## Ca3 Fe1 K2 Np1 O10 V1 (space group P-1)
ML-r²SCAN results
m_e*: 6 m0

## La3 O7 V1 (space group P-1)
ML-r²SCAN results
m_e*: 14 m0

## Ba1 Ga2 Te4 (space group Pnna)
ML-r²SCAN+rVV10 results
m_e*: 0.3 m0

## Be1 Ca1 F3 Mn1 P1 (space group P-1)
ML-r²SCAN results
m_e*: 1.1 m0

## AgCdPO4 (space group Fdd2)
ML-r²SCAN results
m_e*: 0.4 m0

## LuOF (space group P21/c)
ML-r²SCAN results
m_e*: 0.5 m0

## C12H10N2O7S2Zn2 (space group P-1)
ML-r²SCAN+rVV10 results
m_e*: 10 m0

## C4 Cd1 Mg1 Mn2 O12 (space group R-3)
ML-r²SCAN+U results
m_e*: 0.8 m0

## Ni1 O7 Se2 Zn1 (space group P21/c)
ML-r²SCAN+U results
m_e*: 4 m0

## Ca2 La2 O5 (space group P-3)
ML-r²SCAN results
m_e*: 1.4 m0

## As1 Se1 Sn1 (space group P21/c)
ML-r²SCAN, over all directions results
m_e*: 0.3 m0

## Ba1 Hf1 O8 P2 (space group P-3)
ML-r²SCAN results
m_e*: 1.8 m0

## Ca1 O3 (space group Aea2)
ML-HSE06 with spin-orbit coupling where it matters, over all directions results
m_e*: 1.2 m0

## Mg1 Pb4 S4 Se1 (space group P2/c)
ML-r²SCAN results
m_e*: 0.24 m0

## Ni2GaAlS5 (space group P3m1)
ML-HSE06 with spin-orbit coupling where it matters, over all directions results
m_e*: 1.0 m0

## RhBrCl2 (space group C2/m)
ML-r²SCAN+rVV10 results
m_e*: 1.8 m0